Q: What does ML-r²SCAN on a learned potential's paths give for antimony vacancy diffusion in PuSbO5 (#15) (ion charge: 3, path: the easiest)?
A: The migration barrier Em is 2.4 eV.

Task: estimate the ML-r²SCAN+U on a learned potential's paths result for cerium vacancy diffusion in perovskite cerium(III) vanadium(III) oxide (#62) (ion charge: 3, path: the easiest).
Answer: migration barrier Em 2.8 eV

Q: What does ML-r²SCAN on a learned potential's paths give for Ca migration by the interstitial mechanism in Nd2CaGeO6 (R-3) (charge: 2, path: the easiest)?
A: The migration barrier Em is 0.4 eV.

Q: What does ML-r²SCAN on a learned potential's paths give for Hf migration by the interstitial mechanism in Pb5HfSi4O15 (P1) (charge: 2, path: the easiest)?
A: The migration barrier Em is 1.6 eV.

Q: What does ML-r²SCAN on a learned potential's paths give for tantalum vacancy diffusion in tantalum indium nitride Ta3InN (#221) (path: the easiest)?
A: The migration barrier Em is 2.0 eV.

Task: estimate the ML-HSE06 on a learned potential's paths result for Lu_{i} diffusion in lutetium bismuth sulfide Lu3BiS6 (#206) (ion charge: 1, path: the easiest).
Answer: migration barrier Em 1.8 eV

Task: estimate the ML-HSE06 on a learned potential's paths result for O migration by the vacancy mechanism in Ta6Al3CO17 (C2/m) (charge: -2, path: the easiest).
Answer: migration barrier Em 1.7 eV

Task: estimate the ML-r²SCAN+rVV10 on a learned potential's paths result for La_{i} diffusion in lanthanum nitride La2N (#166) (path: the easiest).
Answer: migration barrier Em 0.4 eV